Surrogate-model predictions

Calculations on vacancy-mediated Co diffusion on the Si sublattice in cubic Si (space group No. 227) (diamond-cubic, charge state +1) with ML-r2SCAN meta-GGA yield a migration barrier of 1.23 eV.

With ML-HSE06 hybrid DFT, we obtain for Si on Ga's site next to interstitial C in beta-Ga2O3 (space group C2/m) a pair binding energy for neutral pair from neutral constituents (energy released on pairing) of 0.16 eV.

With estimated HSE06 hybrid DFT, we obtain for the Cu_i–Fe_Hf center in m-HfO2 (remark: shallow levels aren't counted) an ε(+/0) − Ev of 2.58 eV.

With surrogate HSE06 hybrid DFT, we obtain for the Mg_C–Cl_C center in cubic diamond (C) a pair binding energy for Cl_C⁺ + Mg_C⁻ → (Cl_C–Mg_C)⁰ (energy released on pairing) of 5.35 eV.

Calculations on interstitial C next to interstitial F in anatase TiO2 (space group I41/amd) with surrogate HSE06 hybrid DFT yield a pair binding energy for C_i⁴⁺ + F_i⁻ → (C_i–F_i)³⁺ (energy released on pairing) of 0.66 eV.

Calculations on the Hf_Zr–B_Zr center in baddeleyite (ZrO2) with estimated HSE06 hybrid DFT yield a pair binding energy for B_Zr⁻ + Hf_Zr⁰ → (B_Zr–Hf_Zr)⁻ (energy released on pairing) of 0.05 eV.

Calculations on Ge on Al's site next to interstitial O in zinc-blende AlAs (space group F-43m) with surrogate HSE06 hybrid DFT yield a pair binding energy for Fermi energy at the conduction band edge (energy released on pairing) of 0.06 eV.

With ML-predicted HSE06 hybrid DFT, we obtain for the Sn_Al–Hf_Al center in α-Al2O3 (space group No. 167) a pair binding energy for Hf_Al⁺ + Sn_Al⁻ → (Hf_Al–Sn_Al)⁰ (energy released on pairing) of 1.55 eV.

Calculations on the P_Si–Be_Si center in alpha-quartz SiO2 with ML-predicted HSE06 hybrid DFT yield a pair binding energy for Fermi energy at mid-gap (energy released on pairing) of 2.49 eV.

Calculations on the Co_i–C_Ga center in wurtzite GaN with ML-predicted HSE06 hybrid DFT yield a pair binding energy for C_Ga⁺ + Co_i²⁺ → (C_Ga–Co_i)³⁺ (energy released on pairing) of 0.39 eV.

With ML-predicted HSE06 hybrid DFT, we obtain for the As_Ge–Ag_Ge center in diamond-cubic Ge (remark: shallow levels aren't counted) an ε(0/−) − Ev of 0.34 eV.

With surrogate HSE06 hybrid DFT, we obtain for the Co_i–Mg_Al center in wurtzite AlN (remark: shallow levels aren't counted) an ε(0/−) − Ev of 5.11 eV.